Surrogate-model predictions

ML-DFT-HSE06 run on monoclinic HfO2 (space group P21/c), Ag on Hf's site next to W on Hf's site finished: pair binding energy for Ag_Hf³⁻ + W_Hf⁰ → (Ag_Hf–W_Hf)³⁻ (positive if bound) = 0.18 eV